Approximate values: calculated results with some random noise added.

The approximate HSE06 with spin–orbit coupling functional places the conduction band offset E_c(Hg0.25Cd0.75S0.125Se0.875) − E_c(Hg0.6875Mg0.3125Se) for Hg0.6875Mg0.3125Se/Hg0.25Cd0.75S0.125Se0.875 on GaSb(001) at -0.01 eV.
Approximate hybrid DFT (HSE06) puts the metastable transition level (+5/+6) above E_v for a substitutional F impurity at the O site paired with a substitutional N impurity at the O site (F_O–N_O) in anatase titania (I41/amd, No. 141) (remark: F_O–N_O(+6) has rearranged away from the named sites; F_O–N_O(+6) may not be converged) at 2.0 eV.
Approximate r2SCAN (VASP, relaxed) puts the electron SBH shift for B for Si in plane 1 (site 3, with 2 Ti, 1 Ge and 2 Si as neighbours) at a contact of amorphous Ti0.62(Si,Ge)0.38 on Si0.5Ge0.5, sample 1 at 0.0 eV.
This section concerns As on Ga's site next to B on Ga's site in zinc-blende GaAs (F-43m), whose E_bind for neutral pair from neutral constituents (positive = bound) in approximate hybrid DFT (HSE06) is 0.5 eV.
Within approximate DFT (r2SCAN), the energy change on moving the impurity from the main interface site to the Si site in the bulk of Si0.75Ge0.25 for substitutional Sb on Ge or Si sites at the Si/Si0.75Ge0.25(001) heterointerface (1.66×10¹⁴ per cm²) (remark: the alloy is an ordered stand-in) comes to 0.00 eV.
Using approximate DFT (r2SCAN), we find that the segregation energy at the most favorable site for Hf in Ti at 700 K is about 0.1 eV.
